{"formula": "La₄C₂Br₅", "sg": "No. 71", "xc": "ML-r²SCAN", "square root of the mean-square Fermi velocity [×10⁵ m/s]": 3.89}
{"formula": "ScNi5Ga7", "sg": "Imm2", "xc": "ML-r²SCAN", "heat of formation with spin-orbit effects included [eV/atom]": -0.42}
{"formula": "LaPt₂(111) contact on c-BN(110)", "xc": "ML-r2SCAN+rVV10 with HSE06 band edges", "remark": "this method failed a lab check", "p-type barrier height [eV]": 3.19}
{"formula": "Fe3TcC2", "sg": "C2/m", "xc": "ML-r²SCAN", "E_coh [eV/atom]": 5.68}